None of the values below was calculated or measured; each is a machine-learned estimate of what the named method would yield. Some random noise has been added.

This section concerns a cluster of one Mg and three Be substituted next to a vacancy in silicon, whose total complex binding energy (summed formation energies of the neutral constituents minus that of the neutral cluster) in ML-HSE06 is about 5.9 eV.
For the Mo interstitial attached to a monovacancy with one Zn substituted in its first shell in germanium, ML-HSE06 gives the trapping energy (energy released when the neutral cluster binds one more neutral interstitial) as 2.8 eV.
ML-r2SCAN puts the segregation energy (dopant energy at the best interface site minus that inside the semiconductor) for one Zr atom in an interstitial position at the Ge(001) face beneath a layer of RhGe (MnP type) (remark: an idealized interface) at -3.30 eV.
Density functional theory with ML-HSE06 puts the interstitial detachment energy (cost of moving the added interstitial far from the cluster, all species neutral) for an interstitial H atom added to the vacancy-centred PV cluster in germanium at 1.9 eV.
The entry for the Pd interstitial at the interface between amorphous SrO and SiGe(001) (remark: an idealized interface; a learned potential made the glass) records the ML-r2SCAN interface segregation energy (referenced to the dopant inside the semiconductor, negative if the best interface site attracts it) as about -0.6 eV.
ML-HSE06 interstitial-to-cluster binding energy for Au at an interstitial site added to the dopant-decorated vacancy Sn4V in Si (Fd-3m) (remark: all defects neutral): about 2.56 eV.
ML-HSE06 binding energy (separated minus paired, all defects neutral) for Si with Al at an interstitial site sitting right next to substitutional Au: 2.1 eV.
The entry for the Bi(0001)-on-NiSi(111) (MnP structure) interface carrying 3.5 atoms/nm² of Cl (remark: this method has passed no lab check, and failed one on pairs that react) records the ML-r2SCAN+rVV10 relaxed adhesion energy (work per area to split the interface, minimized over which surface keeps the impurity) as 0.5 J/m2.
In ML-r2SCAN+rVV10, the relaxed adhesion energy (work per area to split the interface, minimized over which surface keeps the impurity) associated with the Cu(111)/B-ended aluminium diboride-type HfB2(0001) stack with 3.9 atoms/nm² of N between the layers (remark: this method has passed no lab check, and failed one on pairs that react) is 2.85 J/m².
